Estimated by a model fitted to DFT

We ran surrogate DFT-HSE06 on the Mg(Ga)–C(i) pair in GaN and found that its binding energy of the complex for (Mg(Ga)–C(i))^+1 from Mg(Ga)^-1 + C(i)^+2 (isolated defects minus complex) is 1.54 eV.
We ran ML-predicted DFT-HSE06 on Mg on Al's site next to Sn on Al's site in alpha-Al2O3 (space group R-3c) and found that its binding energy of the complex for neutral defects (isolated defects minus complex) is 5.82 eV.
When Ag on La's site next to Na on La's site in hexagonal La2O3 (space group P-3m1) is calculated with ML-DFT-HSE06, the binding energy of the complex for neutral defects (isolated defects minus complex) is 0.92 eV.
We ran ML-estimated DFT-HSE06 on the Be(C)–Cl(i) pair in cubic diamond (C) and found that its binding energy of the complex for Fermi energy at the valence band edge (isolated defects minus complex) is 4.31 eV.
We ran estimated DFT-HSE06 on the Cr(i)–Ni(i) pair in 4H-CSi and found that its binding energy of the complex for neutral defects (isolated defects minus complex) is 1.06 eV.
We ran ML-DFT-HSE06 on interstitial C next to interstitial Cr in diamond cubic Si (space group Fd-3m) and found that its binding energy of the complex for (C(i)–Cr(i))^+1 from C(i)^0 + Cr(i)^+1 (isolated defects minus complex) is 1.31 eV.
When the B(Ga)–Mg(Ga) pair in GaP is calculated with estimated DFT-HSE06, the binding energy of the complex for (B(Ga)–Mg(Ga))^-1 from B(Ga)^0 + Mg(Ga)^-1 (isolated defects minus complex) is 0.09 eV.
When the Nb(Mo)–Fe(i) pair in 2H-MoS2 is calculated with surrogate DFT-HSE06, the binding energy of the complex for (Nb(Mo)–Fe(i))^0 from Nb(Mo)^-1 + Fe(i)^+1 (isolated defects minus complex) is 0.53 eV.
When the La(Ga)–Si(As) pair in AsGa is calculated with ML-predicted DFT-HSE06, the binding energy of the complex for neutral defects (isolated defects minus complex) is 0.17 eV.
We ran surrogate DFT-HSE06 on the Ca(Si)–Cu(i) pair in quartz (O2Si) (space group P3221, No. 154) and found that its binding energy of the complex for (Ca(Si)–Cu(i))^-3 from Ca(Si)^-2 + Cu(i)^-1 (isolated defects minus complex) is -0.25 eV.
When the F(O)–Li(Hf) pair in HfO2 (space group Pca21, No. 29) is calculated with ML-predicted DFT-HSE06, the binding energy of the complex for (F(O)–Li(Hf))^+1 from F(O)^+1 + Li(Hf)^0 (isolated defects minus complex) is 0.71 eV.
We ran ML-predicted DFT-HSE06 on the Si(N)–Fe(i) pair in β-N4Si3 and found that its binding energy of the complex for neutral defects (isolated defects minus complex) is 2.2 eV.